{"compound": "Ba2NCl", "space_group": "R-3m", "system": "(0001) surface plane", "method": "ML-r2SCAN+rVV10", "surface energy [J/m²]": 0.61}
{"compound": "Ni6O11F", "space_group": "P1", "method": "ML-r2SCAN+U", "hole mass [m_e]": 4.1}
{"compound": "hexagonal MoTe2(0001)/Ruddlesden-Popper Ca3Ti2O7(100)", "method": "ML-r2SCAN+rVV10 with HSE06 band edges", "valence offset (film less substrate) [eV]": 0.69}
{"compound": "amorphous Zn30Se46Te24", "method": "ML-r2SCAN+rVV10", "remark": "a learned potential made the glass", "Young's modulus [GPa]": 26.4}
{"compound": "CdSe/Mg0.875Cd0.125Te heterojunction, coherently strained to (001)-oriented Cd0.125Mg0.875Se0.5Te0.5", "method": "ML-HSE06 with spin–orbit coupling", "remark": "this method failed a lab check", "hole barrier from the first layer into the second [eV]": -0.22}
{"compound": "glassy GeAsTe (atomic ratio Ge:As:Te = 34:35:31)", "method": "ML-r2SCAN+rVV10", "remark": "a learned potential made the glass", "formation energy [eV/atom]": 0.09}
{"compound": "Th3La2Bi3", "space_group": "Cmcm", "system": "neutral Bi vacancy, Bi-rich", "method": "ML-DFT (r2SCAN)", "formation energy [eV]": 3.62}
{"compound": "ScZr5Ni6", "space_group": "Immm", "method": "ML-DFT (r2SCAN)", "shear modulus [GPa]": 37.4}